Machine-learning estimates for possibly hypothetical materials.

| Compound | Theory | Remark | Electron barrier [eV] |
|---|---|---|---|
| Fm-3m PtSn2(110) on P21/c Pb2O3(10-1) | ML-r²SCAN+rVV10 with HSE06 band edges | this method failed a lab check | 0.37 |
| Pt(100)/BaTe₂(112), fit 2 | ML-r²SCAN+rVV10 with HSE06 band edges | this method failed a lab check | 0.86 |